Predictions of a model fitted to DFT for real and hypothetical materials (not calculations).

ML-DD-RSH-CAM predicts that the point defect Cl_O in polar orthorhombic zirconia (remark: further charges may be stable) has a transition level above valence band (+1/0) of 5.7 eV.
ML-r²SCAN predicts that CoSi on a BAs(001) substrate has an interface energy of 1.8 J/m².